{"compound": "Si₀.₇₆La₀.₂₄O₀.₈₂₅N₀.₇₀₃ glass", "method": "ML-r2SCAN+rVV10", "remark": "a learned potential made the glass", "density [g/cm³]": 3.9}
{"compound": "amorphous Hf38Si32Co24La6 oxide", "method": "ML-r2SCAN+rVV10", "remark": "a learned potential made the glass", "density [g/cm³]": 6.0}
{"compound": "Si₀.₉₃B₀.₀₇O₀.₈₆₃N₀.₇₃₅ glass", "method": "ML-r2SCAN+rVV10", "remark": "a learned potential made the glass", "density [g/cm³]": 2.6}
{"compound": "53.8SnO₂–21.4Ga₂O₃–16.6In₂O₃–8.3HfO₂ glass (mol%)", "method": "ML-r2SCAN+rVV10", "remark": "a learned potential made the glass", "density [g/cm³]": 6.5}
{"compound": "Sb₁₆Ge₂₀S₅₃Te₁₁ glass", "method": "ML-r2SCAN+rVV10", "remark": "a learned potential made the glass", "density [g/cm³]": 3.7}
{"compound": "amorphous Sc74Si26 oxide", "method": "ML-r2SCAN+rVV10", "remark": "a learned potential made the glass", "density [g/cm³]": 3.4}
{"compound": "90.7SiO₂–6P₂O₅–3.3Ta₂O₅ glass (mol%)", "method": "ML-r2SCAN+rVV10", "remark": "a learned potential made the glass", "density [g/cm³]": 2.5}
{"compound": "79.1PbO–9.9Ta₂O₅–11WO₃ glass (mol%)", "method": "ML-r2SCAN+rVV10", "remark": "a learned potential made the glass", "density [g/cm³]": 8.1}
{"compound": "amorphous Zr51Al34B15", "method": "ML-DFT-r2SCAN", "remark": "a learned potential made the glass", "density [g/cm³]": 5.2}
{"compound": "amorphous Ga46Hf28Ti26 oxide", "method": "ML-r2SCAN+rVV10", "remark": "a learned potential made the glass", "density [g/cm³]": 6.2}
{"compound": "29.6Y₂O₃–38.5HfO₂–18.5La₂O₃–13.3SiO₂ glass (mol%)", "method": "ML-r2SCAN+rVV10", "remark": "a learned potential made the glass", "density [g/cm³]": 6.4}
{"compound": "46.8Al₂O₃–36.7B₂O₃–16.5SiO₂ glass (mol%)", "method": "ML-r2SCAN+rVV10", "remark": "a learned potential made the glass", "density [g/cm³]": 2.6}
{"compound": "amorphous Al39Hf37Ta24 oxide", "method": "ML-r2SCAN+rVV10", "remark": "a learned potential made the glass", "density [g/cm³]": 7.1}
{"compound": "36.1Ta₂O₅–36.1HfO₂–14.8Al₂O₃–13.1Nb₂O₅ glass (mol%)", "method": "ML-r2SCAN+rVV10", "remark": "a learned potential made the glass", "density [g/cm³]": 6.8}
{"compound": "Si₆₃Cu₂₂Ir₁₁Co₄ glass", "method": "ML-DFT-r2SCAN", "remark": "a learned potential made the glass", "density [g/cm³]": 6.2}
{"compound": "Sb₂₆Ge₃₆Se₃₈ glass", "method": "ML-r2SCAN+rVV10", "remark": "a learned potential made the glass", "density [g/cm³]": 5.2}
{"compound": "amorphous Sb26Ge18Te52Se4", "method": "ML-r2SCAN+rVV10", "remark": "a learned potential made the glass", "density [g/cm³]": 5.7}
{"compound": "43.8La₂O₃–31.2HfO₂–12.5Al₂O₃–12.5SiO₂ glass (mol%)", "method": "ML-r2SCAN+rVV10", "remark": "a learned potential made the glass", "density [g/cm³]": 6.2}
{"compound": "B₂₂Sb₅₇Te₂₁ glass", "method": "ML-r2SCAN+rVV10", "remark": "a learned potential made the glass", "density [g/cm³]": 5.6}
{"compound": "Sb₁₀In₆S₈₄ glass", "method": "ML-r2SCAN+rVV10", "remark": "a learned potential made the glass", "density [g/cm³]": 2.8}
{"compound": "amorphous AlSiBOxNy (Al:Si:B = 68:18:14, O:N = 89:11)", "method": "ML-r2SCAN+rVV10", "remark": "a learned potential made the glass", "density [g/cm³]": 2.9}
{"compound": "amorphous Al50Ta35Zr15 oxide", "method": "ML-r2SCAN+rVV10", "remark": "a learned potential made the glass", "density [g/cm³]": 5.7}
{"compound": "S₄₆Ge₂₄Te₃₀ glass", "method": "ML-r2SCAN+rVV10", "remark": "a learned potential made the glass", "density [g/cm³]": 3.8}
{"compound": "amorphous Y39Lu26W25Ti10 oxide", "method": "ML-r2SCAN+rVV10", "remark": "a learned potential made the glass", "density [g/cm³]": 6.6}